MnZn6Pd21Pt12Au12 (space group P4/mmm, #123)
functional: ML-r²SCAN
density of states at the Fermi level: 0.6 per eV per atom

intermetallic Zr3Zn2 (space group P4/mmm, #123)
functional: ML-r²SCAN
density of states at the Fermi level: 0.52 per eV per atom

Ta6RhNi (space group Pm-3)
functional: ML-r²SCAN
density of states at the Fermi level: 0.7 per eV per atom

intermetallic VMnW2 (space group F-43m, #216)
functional: ML-r²SCAN
density of states at the Fermi level: 0.46 per eV per atom